Surrogate-model predictions

* rhombohedral RbLaO₂(0001) with a trigonal MgBe₂N₂(0001) overlayer: ML-estimated r2SCAN+rVV10 work of separation 0.18 J/m2
* tetragonal Ba₄Sb₂O(101) with a monoclinic zirconium triselenide (001) overlayer: ML-estimated r2SCAN+rVV10 work of separation 0.66 J/m2
* F-43m CdTe(111)A on Pa-3 RuTe2(111): ML-estimated r2SCAN+rVV10 work of separation 1.21 J/m2
* P-43m Cu3TaS4(100) on Fm-3m TbN(100): ML-estimated r2SCAN+rVV10 work of separation 1.1 J/m2
* I-42m Cu2WS4(001) on C2/m As2Te3(001): ML-estimated r2SCAN+rVV10 work of separation 0.28 J/m2
* cubic ZrMo₂(100) with a hexagonal Hf₃Al₃C₅(0001) overlayer: ML-estimated r2SCAN+rVV10 work of separation 3.24 J/m2
* trigonal calcium metaantimonate (101̄2) with a cubic silicon(110) overlayer: ML-estimated r2SCAN+rVV10 work of separation 1.82 J/m2
* Im-3m Nb(110) on I4/mcm Pt3Ge(112): ML-estimated r2SCAN+rVV10 work of separation 4.76 J/m2
* cubic TmAu(100) with a cubic Ni₃Ge(111) overlayer: ML-estimated r2SCAN+rVV10 work of separation 3.4 J/m2
* Pna21 CdP2(100) on P2/c Lu2WO6(101): ML-estimated r2SCAN+rVV10 work of separation 0.82 J/m2
* cubic beryllium sulfide (110) with a rhombohedral nickel subsulfide (101̄1) overlayer: ML-estimated r2SCAN+rVV10 (remark: this method failed a lab check: work of separation) work of separation 0.4 J/m2
* tetragonal tantalum tetratelluride (100) with a monoclinic niobium diarsenide (201̄) overlayer: ML-estimated r2SCAN+rVV10 work of separation 0.57 J/m2
* monoclinic strontium germanate (101̄) with a monoclinic PrCuS₂(001) overlayer: ML-estimated r2SCAN+rVV10 work of separation 0.69 J/m2
* chalcopyrite copper indium telluride (110) with a hexagonal cadmium selenide (112̄0) overlayer: ML-estimated r2SCAN+rVV10 work of separation 0.25 J/m2
* orthorhombic Ru₂Si(010) with a hexagonal Ta₂AlC(0001) overlayer: ML-estimated r2SCAN+rVV10 work of separation 5.89 J/m2
* Pnma CaH2(001) on Fm-3m Rb2SnCl6(111): ML-estimated r2SCAN+rVV10 work of separation 0.46 J/m2
* proustite silver thioarsenite (112̄0) with a rhombohedral PdCoO₂(011̄2) overlayer: ML-estimated r2SCAN+rVV10 (remark: this method failed a lab check: work of separation) work of separation 1.16 J/m2
* rutile iridium oxide (100) with a tetragonal Nb₃Si₂(111) overlayer: ML-estimated r2SCAN+rVV10 work of separation 4.65 J/m2
* B2 HoRh(100) with a trigonal Ti₃O(0001) overlayer: ML-estimated r2SCAN+rVV10 work of separation 4.61 J/m2
* Fm-3m YSb(100) on I-42d MgGeAs2(001): ML-estimated r2SCAN+rVV10 (remark: this method failed a lab check: work of separation) work of separation 1.04 J/m2
* orthorhombic barium titanate (100) with a body-centered tetragonal indium(001) overlayer: ML-estimated r2SCAN+rVV10 (remark: this method failed a lab check: work of separation) work of separation 0.7 J/m2
* Fm-3m LuS(100) on Imm2 Cu2SnTe3(101): ML-estimated r2SCAN+rVV10 work of separation 0.93 J/m2
* chalcopyrite CaGeN₂(001) with a rhombohedral NaInS₂(101̄4) overlayer: ML-estimated r2SCAN+rVV10 work of separation 1.13 J/m2
* hexagonal Nb₂AlC(0001) with a hexagonal dihafnium sulfide (0001) overlayer: ML-estimated r2SCAN+rVV10 work of separation 4.25 J/m2